Estimates from a network trained on simulations for possibly hypothetical materials:

Q: What does ML-r2SCAN+rVV10 with HSE06 band edges give for an Er_Cd center in Ag2CdSiTeSe3 in Cm (growth conditions most conducive to defect formation) (remark: further charges may be stable)?
A: The formation energy ΔEf with the Fermi level at the center of the bandgap is 1.37 eV.

Q: What does ML-r2SCAN with HSE06 band edges give for an Au_Cu center in Cu2O (red copper oxide) in Pn-3m (growth conditions most conducive to defect formation) (remark: further charges may be stable)?
A: The formation energy ΔEf with the Fermi level at the center of the bandgap is 0.73 eV.

Q: What does ML-r2SCAN+rVV10 with HSE06 band edges give for a H_i center in FrYS2 in R-3m (growth conditions most conducive to defect formation) (remark: further charges may be stable)?
A: The formation energy ΔEf with the Fermi level at the center of the bandgap is 1.49 eV.

Q: What does ML-r2SCAN with HSE06 band edges give for a Co_Ge center in Cd2SiGeP4 in I-4 (growth conditions most conducive to defect formation) (remark: further charges may be stable)?
A: The formation energy ΔEf with the Fermi level at the center of the bandgap is 2.08 eV.

Task: estimate the ML-r2SCAN with HSE06 band edges result for a Mg_Ca center in CaSi(BO3)2 in R-3 (growth conditions most conducive to defect formation) (remark: further charges may be stable).
Answer: formation energy ΔEf with the Fermi level at the center of the bandgap 0.85 eV

Q: What does ML-r2SCAN with HSE06 band edges give for a Ni_Cu center in BaCuScS3 in Cmcm (growth conditions most conducive to defect formation) (remark: further charges may be stable)?
A: The formation energy ΔEf with the Fermi level at the center of the bandgap is 0.28 eV.

Q: What does an ML model of the study of a defect (r2SCAN, against HSE06's band edges) give for interstitial H in GaAl3Te6 in P21/c (remark: further charges may be stable)?
A: The defect formation energy for a midgap Fermi level, minimized over the allowed atomic chemical potentials is 1.39 eV.

Task: estimate the ML model of the study of a defect (r2SCAN, against HSE06's band edges) result for a La_i center in Ca2Si5N8 in Pmn21 (remark: further charges may be stable).
Answer: defect formation energy for a midgap Fermi level, minimized over the allowed atomic chemical potentials 4.47 eV